ML estimates for real and hypothetical materials (not first-principles results).

Crystal & Space group & System & Theory & Remark & Result \\
\hline
Ba$_{4}$AsS$_{2}$ & P$\bar{3}$m1, #164 & - & ML-r2SCAN+rVV10 & - & predicted E$_{g}$ 0.00 eV \\
ScInSe$_{2}$ & R3m, #160 & magnesium substitutional on indium (Mg$_{In}$) & ML-r2SCAN+rVV10 with HSE06 band edges & further charges may be stable & (0/-1) CTL above the VBM 0.28 eV \\
LiHfPd & Pnma & (101) surface & ML-r2SCAN & - & vacuum work function 3.34 eV \\
Al$_{2}$F$_{7}$ & I$\bar{4}$m2, #119 & - & ML-r2SCAN+U and HSE06 & - & low-frequency dielectric constant 5.37 \\
orthorhombic V$_{3}$B$_{4}$(001) on top of stannite-type Cu$_{2}$CdSnTe$_{4}$(001) & - & - & ML-r2SCAN+rVV10 & this method failed a lab check & work of separation 2.45 J m⁻² \\
Rh$_{8}$N & R$\bar{3}$, #148 & - & ML-r2SCAN & - & bulk modulus 279 GPa \\
amorphous B38Mo35P27 oxide & - & - & ML-r2SCAN+rVV10 & a learned potential made the glass & modulus of elasticity 42.9 GPa \\
Ti$_{4}$AlBN$_{2}$ (21$\bar{3}$0) & P6$_{3}$/mmc, #194 & - & ML-RPBE & - & E$_{ads}$(N) from RPBE -1.92 eV \\
HgZnS$_{2}$ & Cm, #8 & antisite sulfur on the mercury sublattice (S$_{Hg}$) & ML-HSE06 & further charges may be stable & (0/-1) CTL above the VBM 1.33 eV \\
Sb & Fm$\bar{3}$m, #225 & single tungsten impurity atom & ML-r2SCAN & - & solution energy referenced to the solute's elemental chemical potential 2.71 eV \\
Zn0.375Cd0.625Se/Zn0.5625Cd0.4375Te on InP(001) & - & - & ML-HSE06 + SOC & this method failed a lab check & conduction-band edge of the second layer above that of the first layer 0.96 eV \\
BaHf$_{4}$O$_{9}$ & P321, #150 & potassium substitutional on barium (K$_{Ba}$) & ML-r2SCAN with HSE06 band edges & further charges may be stable & (0/-1) CTL above the VBM 1.07 eV \\
monolayer HfSe2 on Au(100) & - & - & ML-r2SCAN+rVV10 with HSE06 band edges & this method failed a lab check & Schottky barrier height for electrons 0.27 eV \\
Cs$_{4}$Y$_{4}$Sc$_{4}$Cu$_{8}$Se$_{9}$S$_{9}$ & P1, #1 & - & ML-r2SCAN & - & electron effective mass 1.08 mₑ \\
Sn3GeS6 & P21/m & - & ML-r2SCAN+rVV10 & - & electron effective mass 0.69 mₑ \\
CaAl$_{3}$Ge$_{3}$RhO$_{13}$ & C2/c, #15 & - & ML-r2SCAN & - & bulk modulus 135 GPa \\
hexagonal AlN(10$\bar{1}$0)/cubic GaAs(100) heterojunction & - & - & ML-r2SCAN+rVV10 with HSE06 band edges & - & valence-band edge of the film above that of the substrate -2.42 eV \\
BaLaMgMoO$_{5}$N (112) & P1, #1 & - & ML-r2SCAN & - & surface energy per unit area 1.11 J m⁻² \\
K$_{3}$LiScFe$_{3}$Ge$_{8}$O$_{24}$ & P2$_{1}$/c, #14 & nitrogen substitutional on oxygen (N$_{O}$) & ML-r2SCAN with HSE06 band edges & further charges may be stable & (0/-1) CTL above the VBM 2.11 eV \\
Ga$_{7}$Si$_{14}$Te$_{79}$ glass (at.%) & - & - & ML-HSE06 & a learned potential made the glass & predicted bandgap energy with band tails omitted 1.40 eV \\
ScZn2Ga5 & Aem2 & - & ML-r2SCAN & - & bulk modulus 78 GPa \\
Cr3S2 & P63/mmc & (10-10) surface & ML-r2SCAN & - & surface energy per unit area 0.74 J m⁻² \\
LuTaO4 & P2/c & Ta on Lu's site & ML-HSE06 & further charges may be stable & (+1/0) CTL above the VBM 4.91 eV \\
Pt & P63/mmc & dilute Ag solute & ML-r2SCAN & - & solution energy referenced to the solute's elemental chemical potential 0.10 eV \\
Sm2(CN2)3 & R-3c & Te on N's site, in the growth that favours it most & ML-r2SCAN+rVV10 with HSE06 band edges & further charges may be stable & midgap formation energy 3.26 eV \\
CuPN (10$\bar{1}$) & P2$_{1}$/c, #14 & from the bulk band edges & ML-r2SCAN & - & ionization potential 4.88 eV \\
Y$_{7}$NiO$_{8}$F$_{7}$ & C2/c, #15 & - & ML-HSE06 & - & predicted E$_{g}$ 5.05 eV \\
amorphous Si46Al43Y11 oxide & - & - & an ML model of a learned potential & - & ρ 2.80 g cm⁻³ \\
film of Al(001) on MgWO$_{4}$(010) & - & - & ML-r2SCAN+rVV10 & this method failed a lab check & work of separation 0.61 J m⁻² \\
cubic SrF$_{2}$(110) on top of tetragonal InGaP$_{2}$(100) [zincblende (110)], coincidence cell 2 & - & - & ML-r2SCAN+rVV10 & this method failed a lab check & work of separation 0.76 J m⁻² \\
BaZnO₂(0001) (P3₁21) covered by BaSnF₆(101̄0) (R3̄) & - & - & ML-r2SCAN+rVV10 with HSE06 band edges & - & valence-band edge of the film above that of the substrate -4.51 eV \\
TlTeCl & P21/c & - & ML-r2SCAN+rVV10 & - & electron effective mass 0.57 mₑ \\